Surrogate-model predictions

## cubic barium telluride (100) with a fluorite-type nickel disilicide (111) overlayer
ML-predicted r2SCAN+rVV10 results
remark: this method failed a lab check: work of separation
work of separation: 0.63 J/m²

## bcc potassium(110) with a cubic LaNi2(111) overlayer
ML-predicted r2SCAN+rVV10 results
work of separation: 0.5 J/m²

## cubic indium phosphide (110) with a rhombohedral RbYS2(10-14) overlayer
ML-predicted r2SCAN+rVV10 results
work of separation: 0.59 J/m²

## hexagonal beryllium(10-11) with a cubic LaMg2(110) overlayer
ML-predicted r2SCAN+rVV10 results
work of separation: 2.19 J/m²

## CuPd(110) on Pb-ended PbTiO3(100) (tetragonal perovskite structure)
ML-predicted r2SCAN+rVV10 results
remark: this method failed a lab check: a work of adhesion's change between two substrates
work of separation: 1.15 J/m²

## zirconium(0001)/palladium monosilicide (111) stack
ML-predicted r2SCAN+rVV10 results
remark: this method has passed no lab check, and failed one on pairs that react
work of separation: 3.9 J/m²

## cubic iron rhodium (100) with a tetragonal Nb4N5(001) overlayer
ML-predicted r2SCAN+rVV10 results
work of separation: 2.84 J/m²

## P42/mnm CrO2(110) on Fm-3m CaO(100)
ML-predicted r2SCAN+rVV10 results
remark: this method failed a lab check: work of separation
work of separation: 1.16 J/m²

## cubic potassium hexachlorostannate (110) with a cubic potassium zinc fluoride (110) overlayer
ML-predicted r2SCAN+rVV10 results
work of separation: 0.28 J/m²

## Pm-3m SrHg(100) on P63/mmc Pt2Si3(10-10)
ML-predicted r2SCAN+rVV10 results
work of separation: 2.19 J/m²

## cubic indium phosphide (110) with a CsCl-type SmRh(110) overlayer
ML-predicted r2SCAN+rVV10 results
remark: this method failed a lab check: work of separation
work of separation: 1.99 J/m²

## magnesium(0001)/zirconium nitride (001) stack
ML-predicted r2SCAN+rVV10 results
remark: this method has passed no lab check, and failed one on pairs that react
work of separation: 1.29 J/m²

## cubic carbon(100) with a rhombohedral nickel titanate (0001) overlayer
ML-predicted r2SCAN+rVV10 results
work of separation: 2.29 J/m²

## copper(111)/W-ended ditungsten boride (001) stack
ML-predicted r2SCAN+rVV10 results
remark: this method has passed no lab check, and failed one on pairs that react
work of separation: 4.38 J/m²

## cubic sodium bromide (100) with a NaTl-type LiGa(100) overlayer
ML-predicted r2SCAN+rVV10 results
remark: this method failed a lab check: work of separation
work of separation: 0.51 J/m²

## cubic Mo3Ge(110) with an α-Pt2Si(100) overlayer
ML-predicted r2SCAN+rVV10 results
work of separation: 4.32 J/m²